Estimated by a model fitted to DFT

formula, space group, case, theory, remark, result
alpha-Al2O3, -, substitutional N on the O site neighboring substitutional Fe on the Al site, ML-HSE06, -, binding energy Eb (isolated defects minus complex) for Fe_Al^0 + N_O^-1 -> (Fe_Al–N_O)^-1 0.48 eV
rutile TiO2, P42/mnm, Sb on Ti's site next to Zn on Ti's site, surrogate HSE06, shallow levels aren't counted, (-1/-2) double acceptor level above the valence band 3.15 eV
zinc-blende InP, F-43m, Ta on In's site next to Ti on In's site, estimated HSE06, -, binding energy Eb (isolated defects minus complex) for Fermi energy at the conduction band edge 0.13 eV
quartz (SiO2), "P3221, no. 154", F interstitial neighboring substitutional S on the O site, surrogate HSE06, -, binding energy Eb (isolated defects minus complex) for S_O^0 + F_i^-1 -> (S_O–F_i)^-1 0.57 eV
ferroelectric orthorhombic HfO2, -, Na interstitial neighboring the H interstitial, ML-estimated HSE06, -, binding energy Eb (isolated defects minus complex) for H_i^-1 + Na_i^+1 -> (H_i–Na_i)^0 0.42 eV
GaN, -, substitutional W on the Ga site neighboring substitutional C on the N site, estimated HSE06, shallow levels aren't counted, (+1/0) donor level above the valence band 2.55 eV
monoclinic ZrO2, "P21/c, no. 14", substitutional N on the O site neighboring substitutional Ba on the Zr site, ML-predicted HSE06, -, binding energy Eb (isolated defects minus complex) for Ba_Zr^-2 + N_O^+2 -> (Ba_Zr–N_O)^0 1.82 eV
HfSiO4, "I41/amd, no. 141", "interstitial Mo diffusion, zircon-type, q=+3", ML-r2SCAN, -, migration barrier 1.08 eV
4H-SiC, P63mc, Al on Si's site next to Pt on C's site, ML-HSE06, shallow levels aren't counted, (-1/-2) double acceptor level above the valence band 2.85 eV
AlN, -, substitutional Fe on the Al site neighboring substitutional Br on the N site, ML-predicted HSE06, -, binding energy Eb (isolated defects minus complex) for Br_N^+2 + Fe_Al^0 -> (Br_N–Fe_Al)^+2 0.28 eV
bixbyite In2O3, -, H interstitial neighboring substitutional Be on the In site, estimated HSE06, -, binding energy Eb (isolated defects minus complex) for neutral defects 2.57 eV
InGaZnO4, "P2/m, no. 10", "Mn interstitial neighboring the F interstitial, alloy in an ordered configuration", ML-HSE06, shallow levels aren't counted, (+3/+2) triple donor level above the valence band 0.58 eV
HfZrO4, "Pc, no. 7", "F interstitial neighboring substitutional Mg on the Hf site, alloy in an ordered configuration", ML-HSE06, shallow levels aren't counted, (-1/-3) transition level above the valence band 1.81 eV
diamond (C), -, Li interstitial neighboring the Li interstitial, ML-estimated HSE06, shallow levels aren't counted, (+1/0) donor level above the valence band 2.82 eV
cubic Y2O3, -, Cu interstitial neighboring substitutional F on the O site, ML-predicted HSE06, -, binding energy Eb (isolated defects minus complex) for Fermi energy at mid-gap -0.15 eV
Pt, -, interstitial H diffusion, estimated r2SCAN, -, migration barrier 0.53 eV